## C₁₆H₁₈N₂O₉ (P1)
ML-r²SCAN+rVV10 results
effective mass (holes): 11 m_0